Estimates from a network trained on simulations for real and hypothetical materials (not simulated directly)

ML-r²SCAN+rVV10 gives amorphous Nb35Ti35Zr17W13 oxide (remark: a learned potential made the glass) a Young modulus of 85 GPa.
ML-DFT (r2SCAN) gives triclinic Hf15Zn5In6Ag4 intermetallic (space group No. 2) a formation energy per atom of -0.16 eV atom⁻¹.
ML-HSE06 with spin–orbit coupling gives the interface of InAs0.9375Sb0.0625 with In0.6875Al0.25Ga0.0625As0.9375P0.0625, pseudomorphic on GaAs(001) (remark: this method failed a lab check) a valence band offset Ev(InAs0.9375Sb0.0625) − Ev(In0.6875Al0.25Ga0.0625As0.9375P0.0625) of 0.37 eV.
ML-hybrid DFT (HSE06) predicts that SnGePdS5 (space group P1) has a predicted electronic band gap of 1.94 eV.
an ML model of a learned potential gives amorphous Si65Sc35 oxide a density of 2.65 g/cm^3.
an ML model of a dielectric-dependent hybrid with spin–orbit coupling gives the interface of β-Al0.25In0.5Ga1.25O3 with β-Ga2O3, pseudomorphic on β-Al0.25In0.5Ga1.25O3(010) (remark: this method failed a lab check) a valence band offset Ev(β-Al0.25In0.5Ga1.25O3) − Ev(β-Ga2O3) of 0.06 eV.
ML-DFT (r2SCAN) gives a (01-12) slab of rhombohedral YAlO3 (yttrium monoaluminate) (space group No. 167) a surface formation energy of 1.71 J/m².
ML-DFT (r2SCAN) predicts that a neutral vacancy on the In sublattice (V_{In}) in hexagonal B2InNb4P (space group No. 187) (In-rich growth conditions) has a defect formation enthalpy ΔHf of 2.60 eV.
ML-DFT (r2SCAN) gives crystalline Au3Mo on top of a-Al2O3 (remark: a learned potential made the glass) an unrelaxed work of adhesion of 1.06 J/m².
ML-r²SCAN with hybrid band edges gives an a-Al0.6Ti0.4O1.7 gate dielectric on 4H-SiC (remark: a learned potential made the glass; this method failed a lab check) a ΔEc (Al0.6Ti0.4O1.7 relative to 4H-SiC) of 0.12 eV.
ML-r²SCAN+rVV10 gives the (021) surface of AgNTe2 (space group Cmmm) an E_vac − EF of 4.83 eV.
ML-DFT (r2SCAN) gives orthorhombic yttrium palladium germanide (YPdGe) (space group No. 59) a shear modulus G of 54 GPa.